Machine-learning estimates, not calculations

surrogate HSE06 run on monoclinic ZrO2, substitutional Si on the Zr sublattice paired with substitutional Sn on the Zr sublattice finished: binding energy of the 0 complex = 0.31 eV
estimated HSE06 run on Si-I, Al_Si-Cl_Si pair finished: Fermi-level-dependent binding energy at the conduction band's bottom = 1.33 eV
surrogate HSE06 run on 4H-SiC, complex of Bi replacing a C atom and Ru substituting for Si finished: binding energy (attraction positive) for Bi_C(+1) + Ru_Si(-1) → Bi_C–Ru_Si(0) = 1.38 eV
ML-estimated HSE06 run on α-Al2O3, substitutional Be on the Al site immediately neighbouring substitutional Mo on the Al site finished: complex binding energy, Be_Al(-1) + Mo_Al(+3) → Be_Al–Mo_Al(+2) = 1.75 eV